Surrogate-model predictions for known or invented materials (not calculations).

| Formula | Symmetry | Case | Theory | Remark | Result |
|---|---|---|---|---|---|
| TcCl7 | P-1, #2 | - | ML-r²SCAN+rVV10 | - | average electron effective mass 4.2 mₑ |
| BaW/a-Al2O3 gate stack | - | - | ML-r2SCAN | a learned potential made the glass; this method failed a lab check | effective work function 3.27 eV |
| YBS3O12 | C2/c | - | ML-GW (G0W0 from r²SCAN) | - | predicted E_g 9.81 eV |
| Ga4Sb3As | P-43m | Mg on Ga's site | ML-DD-RSH-CAM | further charges may be stable | (0/-) defect level above the top of the valence band 0.00 eV |
| Fm-3m Au(110) on R-3m Ca2PI(10-14) | - | - | ML-r²SCAN+rVV10 with HSE06 band edges | this method failed a lab check | electron Schottky barrier 1.07 eV |
| Gd4HfMg2ZrO12 | P-1, #2 | at 300 K | ML-r2SCAN | - | κ_L (isotopically pure) 3.08 W/m·K |
| MgIn2Ge6 | P2/m | - | ML-r2SCAN | - | rigidity modulus 32.4 GPa |
| Ba2ScCu3Te4Se5 | P1, #1 | - | ML-r2SCAN | - | bulk elastic modulus 36.4 GPa |